# Approximate values from a learned model for real and hypothetical materials

When the Zn2Nb2Tb(0 0 1) surface [I4/mmm] is calculated with ML-r²SCAN, the E_vac − EF is 3.01 eV.